Surrogate-model predictions

Calculations on a single Al atom replacing Zn with the Li_i defect as its nearest neighbour in InGaZnO4 (P2/m) (an ordered alloy) with surrogate HSE06 yield a neutral complex dissociation energy of -0.42 eV.

With estimated HSE06, we obtain for Nb replacing a Zn atom next to an extra, interstitial Fe atom in wurtzite ZnO (P63mc) a pair binding energy at total charge +2 of -0.19 eV.